1. BaCaBi2Pt2 in Pm: ML-r2SCAN+rVV10 heat of formation -0.88 eV atom⁻¹
2. RuLa2Ca2 in P4/mmm, tetragonal: ML-DFT (r2SCAN) heat of formation -0.12 eV atom⁻¹
3. ZnCuPtTa in F-43m, cubic: ML-DFT (r2SCAN) heat of formation -0.31 eV atom⁻¹
4. MgGa2Se4 in R-3m: ML-r2SCAN+rVV10 heat of formation -0.91 eV atom⁻¹